{"formula": "Ta2CuAl3 intermetallic", "sg": "Cmmm, no. 65", "xc": "ML-r2SCAN meta-GGA", "minimum unscreened plasma energy over polarizations [eV]": 3.60}
{"formula": "YScPdAu intermetallic", "sg": "Amm2, no. 38", "xc": "ML-r2SCAN meta-GGA", "minimum unscreened plasma energy over polarizations [eV]": 3.22}
{"formula": "Ba4LaScInGa", "sg": "Cm", "xc": "ML-r2SCAN meta-GGA", "minimum unscreened plasma energy over polarizations [eV]": 1.12}
{"formula": "Ag2Ga5Bi4 intermetallic", "sg": "C2/m, no. 12", "xc": "ML-r2SCAN meta-GGA", "minimum unscreened plasma energy over polarizations [eV]": 3.48}
{"formula": "La7VMoAs14Pd14", "sg": "I4/mmm, no. 139", "xc": "ML-r2SCAN meta-GGA", "minimum unscreened plasma energy over polarizations [eV]": 1.45}
{"formula": "platinum gold germanide Pt4Au2Ge3", "sg": "C2/m, no. 12", "xc": "ML-r2SCAN meta-GGA", "minimum unscreened plasma energy over polarizations [eV]": 3.75}
{"formula": "Ba3SrCaSn6Pd8", "sg": "C2/m", "xc": "ML-r2SCAN meta-GGA", "minimum unscreened plasma energy over polarizations [eV]": 1.99}
{"formula": "ordered VAg2Sb1.5As0.5", "sg": "F222, no. 22", "xc": "ML-r²SCAN+rVV10", "minimum unscreened plasma energy over polarizations [eV]": 1.67}
{"formula": "Hf6Fe2Sb10As3", "sg": "Cmc21, no. 36", "xc": "ML-r²SCAN+rVV10", "minimum unscreened plasma energy over polarizations [eV]": 1.05}
{"formula": "La4BiTe2S", "sg": "P2/m, no. 10", "xc": "ML-r²SCAN+rVV10", "minimum unscreened plasma energy over polarizations [eV]": 2.34}
{"formula": "Y4SiSmTe2", "sg": "R3m, no. 160", "xc": "ML-r²SCAN+rVV10", "minimum unscreened plasma energy over polarizations [eV]": 1.85}
{"formula": "barium hafnium copper silicide BaHfCuSi", "sg": "P63mc, no. 186", "xc": "ML-r2SCAN meta-GGA", "minimum unscreened plasma energy over polarizations [eV]": 1.30}